Neural-network predictions for known or invented materials.

According to ML-r2SCAN shifted to the HSE06 gap, orthorhombic ScSnO(BO₃) in Pnma, no. 62 has a RI (long-wavelength limit) of 2.1.
At the ML-r2SCAN shifted to the HSE06 gap level, orthorhombic RbGa(SiO₃)(OH)₂ in Cmcm, no. 63 shows a RI (long-wavelength limit) of 1.57.
At the ML-r2SCAN shifted to the HSE06 gap level, Rb2KTiOF5 in I4mm shows a RI (long-wavelength limit) of 1.53.
At the ML-r2SCAN shifted to the HSE06 gap level, rhombohedral SrEu₂P₂O₈ in R3̄m, no. 166 shows a RI (long-wavelength limit) of 1.8.
According to ML-r2SCAN+rVV10 shifted to the HSE06 gap, trigonal Ho₂SiAt₂ in P3̄m1, no. 164 has a RI (long-wavelength limit) of 3.6.
According to ML-r2SCAN shifted to the HSE06 gap, GeSiSe3 in P21/c has a RI (long-wavelength limit) of 2.7.
At the ML-r2SCAN shifted to the HSE06 gap with spin–orbit coupling level, Sr2BiSbS5 in Cmc21 shows a RI (long-wavelength limit) of 3.2.
According to ML-r2SCAN+U shifted to the HSE06 gap, hexagonal KAl(HPO₃)₂ in P6₃mc, no. 186 has a RI (long-wavelength limit) of 1.57.
According to ML-r2SCAN shifted to the HSE06 gap, cubic SnMo₂O₈ in P2₁3, no. 198 has a RI (long-wavelength limit) of 1.9.
At the ML-r2SCAN+U shifted to the HSE06 gap level, Ni2FeF6 in Pbcn shows a RI (long-wavelength limit) of 1.57.
According to ML-r2SCAN shifted to the HSE06 gap, trigonal CsGaMo₂O₈ in P3̄m1, no. 164 has a RI (long-wavelength limit) of 1.8.
At the ML-r2SCAN shifted to the HSE06 gap level, triclinic Cs₉Ta₆Al₃In₃F₅₃ in P1̄, no. 2 shows a RI (long-wavelength limit) of 1.51.
At the ML-r2SCAN shifted to the HSE06 gap level, Rb2GeF6 in Fm-3m shows a RI (long-wavelength limit) of 1.40.
At the ML-r2SCAN shifted to the HSE06 gap level, monoclinic Ni₃ZrTi₂N₆ in Cc, no. 9 shows a RI (long-wavelength limit) of 3.5.
According to ML-r2SCAN+rVV10 shifted to the HSE06 gap, monoclinic C₄H₁₄Cl₂N₂O in C2/c, no. 15 has a RI (long-wavelength limit) of 1.59.
At the ML-r2SCAN+rVV10 shifted to the HSE06 gap level, monoclinic CsTbGeS₃ in P2₁/m, no. 11 shows a RI (long-wavelength limit) of 2.4.
According to ML-r2SCAN+U shifted to the HSE06 gap, Ni3(PO4)2 in P-1 has a RI (long-wavelength limit) of 1.8.
At the ML-r2SCAN shifted to the HSE06 gap level, rhombohedral TiSnSi₂Se₆ in R3, no. 146 shows a RI (long-wavelength limit) of 3.2.
According to ML-r2SCAN+U shifted to the HSE06 gap, monoclinic MgNb₄NiTe₄O₂₀ in C2/c, no. 15 has a RI (long-wavelength limit) of 2.2.
According to ML-r2SCAN+rVV10 shifted to the HSE06 gap, monoclinic Ba₄P₂ClBr in P2/m, no. 10 has a RI (long-wavelength limit) of 2.3.
At the ML-r2SCAN+U shifted to the HSE06 gap level, monoclinic ZnFeO(VO₄) in Cc, no. 9 shows a RI (long-wavelength limit) of 2.2.
At the ML-r2SCAN+rVV10 shifted to the HSE06 gap level, monoclinic (H₃O)UNbO₆ in P2₁/c, no. 14 shows a RI (long-wavelength limit) of 1.9.
According to ML-r2SCAN shifted to the HSE06 gap, orthorhombic Cs₂Pd₃(As₂O₇)₂ in Cmc2₁, no. 36 has a RI (long-wavelength limit) of 1.8.
According to ML-r2SCAN shifted to the HSE06 gap, triclinic Na₃SrBi₅O₁₀ in P1̄, no. 2 has a RI (long-wavelength limit) of 2.1.
According to ML-r2SCAN+rVV10 shifted to the HSE06 gap, tetragonal Fr₂RbNbO₄ in I4̄2m, no. 121 has a RI (long-wavelength limit) of 1.8.
According to ML-r2SCAN shifted to the HSE06 gap, tetragonal GaS in P4₁2₁2, no. 92 has a RI (long-wavelength limit) of 2.5.
According to ML-r2SCAN+rVV10 shifted to the HSE06 gap, Ge11H18N2Sn in Cm has a RI (long-wavelength limit) of 2.4.
At the ML-r2SCAN shifted to the HSE06 gap level, orthorhombic CaAg₂SiF₈ in Pmmm, no. 47 shows a RI (long-wavelength limit) of 1.50.
At the ML-r2SCAN shifted to the HSE06 gap level, hexagonal Ca₅V₃O₁₃ in P6₃/m, no. 176 shows a RI (long-wavelength limit) of 1.9.
At the ML-r2SCAN+rVV10 shifted to the HSE06 gap level, triclinic C₁₅H₁₃RbN₂OTe₂ in P1̄, no. 2 shows a RI (long-wavelength limit) of 2.0.
At the ML-r2SCAN+rVV10 shifted to the HSE06 gap level, triclinic C₁₀H₁₀As₄S in P1̄, no. 2 shows a RI (long-wavelength limit) of 2.1.
According to ML-r2SCAN+U shifted to the HSE06 gap, triclinic Li₃Ni₂AgSn₂F₁₆ in P1̄, no. 2 has a RI (long-wavelength limit) of 1.49.